Compound	Theory	Remark	Result
junction between InGaAs (In fraction 0.125) and InP on ZnSe(001)	ML-HSE06 + SOC	this method failed a lab check	VBM of In0.125Ga0.875As relative to InP 0.34 eV
junction between AlGaN (Al fraction 0.5) and InAlN (In fraction 0.125) on GaN(0001)	ML-HSE06 + SOC	this method failed a lab check	VBM of Al0.5Ga0.5N relative to In0.125Al0.875N 0.11 eV
junction between InAsP (P fraction 0.125) and SiGe (Ge fraction 0.875) on GaAs(001)	ML-HSE06 + SOC	this method failed a lab check	VBM of InAs0.875P0.125 relative to Si0.125Ge0.875 -0.18 eV
junction between GaAsSb (Sb fraction 0.3125) and HgCdSe (Hg fraction 0.1875) on InP(001)	ML-HSE06 + SOC	this method failed a lab check	VBM of GaAs0.6875Sb0.3125 relative to Hg0.1875Cd0.8125Se 0.87 eV
junction between InAlAs (In fraction 0.8125) and InAlAs (In fraction 0.4375) on In0.75Al0.25As(001)	ML-HSE06 + SOC	this method failed a lab check	VBM of In0.8125Al0.1875As relative to In0.4375Al0.5625As 0.13 eV
junction between InGaAs (In fraction 0.6875) and In0.5Ga0.5As0.5P0.5 on GaAs(001)	ML-HSE06 + SOC	this method failed a lab check	VBM of In0.6875Ga0.3125As relative to In0.5Ga0.5As0.5P0.5 0.36 eV
junction between SiSn (Sn fraction 0.0625) and SiGe (Ge fraction 0.15625) on Ge(001)	ML-HSE06 + SOC	this method failed a lab check	VBM of Si0.9375Sn0.0625 relative to Si0.84375Ge0.15625 -0.02 eV
junction between Al0.875Ga0.125As0.9375P0.0625 and SiGe (Ge fraction 0.6875) on Si0.1875Ge0.8125(001)	ML-HSE06 + SOC	this method failed a lab check	VBM of Al0.875Ga0.125As0.9375P0.0625 relative to Si0.3125Ge0.6875 -0.88 eV
junction between Si0.78125Ge0.125Sn0.09375 and SiGe (Ge fraction 0.28125) on Si0.40625Ge0.59375(001)	ML-HSE06 + SOC	this method failed a lab check	VBM of Si0.78125Ge0.125Sn0.09375 relative to Si0.71875Ge0.28125 0.06 eV
junction between InAs and MgSeTe (Te fraction 0.3125) on AlP0.3125Sb0.6875(001)	ML-HSE06 + SOC	this method failed a lab check	VBM of InAs relative to MgSe0.6875Te0.3125 1.09 eV
junction between In0.875Al0.125As0.625P0.375 and Al0.4375Ga0.5625As0.25Sb0.75 on AlP(001)	ML-HSE06 + SOC	this method failed a lab check	VBM of In0.875Al0.125As0.625P0.375 relative to Al0.4375Ga0.5625As0.25Sb0.75 -0.75 eV
junction between In0.1875Al0.6875Ga0.125N and AlGaN (Al fraction 0.0625) on AlN(0001)	ML-HSE06 + SOC	this method failed a lab check	VBM of In0.1875Al0.6875Ga0.125N relative to Al0.0625Ga0.9375N -0.22 eV
junction between In0.1875Al0.8125As0.8125P0.1875 and In0.1875Al0.0625Ga0.75As on AlAs0.25Sb0.75(001)	ML-HSE06 + SOC	this method failed a lab check	VBM of In0.1875Al0.8125As0.8125P0.1875 relative to In0.1875Al0.0625Ga0.75As -0.43 eV
junction between Al0.3125Ga0.6875As0.9375P0.0625 and Al0.5625Ga0.4375As0.5Sb0.5 on InP(001)	ML-HSE06 + SOC	this method failed a lab check	VBM of Al0.3125Ga0.6875As0.9375P0.0625 relative to Al0.5625Ga0.4375As0.5Sb0.5 -0.15 eV
junction between AlGaAs (Al fraction 0.4375) and In0.5625Al0.4375As0.125P0.875 on GaAs(001)	ML-HSE06 + SOC	this method failed a lab check	VBM of Al0.4375Ga0.5625As relative to In0.5625Al0.4375As0.125P0.875 0.35 eV
In0.75Ga0.25As0.9375Sb0.0625/In0.3125Ga0.6875As on GaSb(001)	ML-HSE06 + SOC	this method failed a lab check	VBM of In0.75Ga0.25As0.9375Sb0.0625 relative to In0.3125Ga0.6875As -0.12 eV
GaAs0.4375Sb0.5625/GaAs0.25P0.75 on InP(001)	ML-HSE06 + SOC	this method failed a lab check	VBM of GaAs0.4375Sb0.5625 relative to GaAs0.25P0.75 0.42 eV
junction between InAlP (In fraction 0.5) and Al0.625Ga0.375As0.5P0.5 on GaAs(001)	ML-HSE06 + SOC	this method failed a lab check	VBM of In0.5Al0.5P relative to Al0.625Ga0.375As0.5P0.5 -0.27 eV
junction between InGaSb (In fraction 0.25) and In0.1875Ga0.8125As0.25Sb0.75 on AlSb(001)	ML-HSE06 + SOC	this method failed a lab check	VBM of In0.25Ga0.75Sb relative to In0.1875Ga0.8125As0.25Sb0.75 0.07 eV
junction between InGaAs (In fraction 0.5625) and In0.625Al0.1875Ga0.1875As0.5Sb0.5 on InP(001)	ML-HSE06 + SOC	this method failed a lab check	VBM of In0.5625Ga0.4375As relative to In0.625Al0.1875Ga0.1875As0.5Sb0.5 -0.50 eV
junction between In0.5625Al0.4375As0.625P0.375 and ZnTe on ZnTe(110)	ML-HSE06 + SOC	this method failed a lab check	VBM of In0.5625Al0.4375As0.625P0.375 relative to ZnTe -0.10 eV
junction between ZnTe and In0.6875Ga0.3125As0.5P0.5 on GaAs(001)	ML-HSE06 + SOC	this method failed a lab check	VBM of ZnTe relative to In0.6875Ga0.3125As0.5P0.5 0.41 eV
junction between Cd0.75Mg0.25S0.3125Se0.625Te0.0625 and ZnMgTe (Zn fraction 0.9375) on AlSb(001)	ML-HSE06 + SOC	this method failed a lab check	VBM of Cd0.75Mg0.25S0.3125Se0.625Te0.0625 relative to Zn0.9375Mg0.0625Te -0.86 eV
junction between InGaAs (In fraction 0.3125) and GaAsP (P fraction 0.3125) on GaAs(110)	ML-HSE06 + SOC	this method failed a lab check	VBM of In0.3125Ga0.6875As relative to GaAs0.6875P0.3125 0.27 eV